ML-r2SCAN gives Co<sub>9</sub>Si glass (remark: a learned potential made the glass) an E<sub>form</sub> of 0.02 eV per atom.
ML-r2SCAN predicts that Ga in dilute solid solution in face-centered cubic palladium has an impurity solution energy relative to its pure element of -2.02 eV.